Formula; Symmetry; Functional; Result
trigonal CuPt3CrS5; P3m1; ML-r²SCAN+rVV10; absorptive part of the interband relative permittivity at 1 eV 11
tetragonal Sb2TaO5; P42/m; ML-r²SCAN; net spin moment 0.00 μB per atom
tetragonal Ca6PdIn; P4/mmm; ML-r²SCAN; hydrostatic bulk modulus 26 GPa
tetragonal Gd2Ru; I4/mmm; ML-r²SCAN; E(lowest non-FM order) − E(FM) 6 meV per magnetic atom